crystal	space group	method	predicted energy band gap [eV]
C18H30F2O2P2	P-1, No. 2	ML-DFT-HSE06	5.2